crystal; symmetry; system; theory; ionization potential [eV]
tetragonal LiMnSb3O10; P42nm; (100) face; ML-r²SCAN+U; 7.85
triclinic ReS2Cl12; P-1; (001) face; ML-r²SCAN+rVV10; 6.80
FrK2B6O10Cl; Cm; (010) surface; ML-r2SCAN; 6.02
CsInS2; C2/c; (001) surface; ML-r2SCAN; 5.23
cubic Ag3VTe4; P-43m; (111) face; ML-r²SCAN+rVV10; 4.84
NaMg5CdInO8; P-1; (010) surface; ML-r²SCAN+rVV10; 4.94
tetragonal CsK2Mg2F7; I4/mmm; (112) face; ML-r2SCAN; 6.84
triclinic Zr5Ga4SiMo8O42; P-1; (111) face; ML-r2SCAN; 7.78
cubic Rb2AgAlH6; Fm-3m; (210) face; ML-r2SCAN; 3.89
orthorhombic BaTa2O6; Pnma; (001) face; ML-r2SCAN; 6.06
C16H14O4S; P-1; (011) surface; ML-r²SCAN+U+rVV10; 5.68
MgWO4; P2/c; (010) surface; ML-r2SCAN; 7.29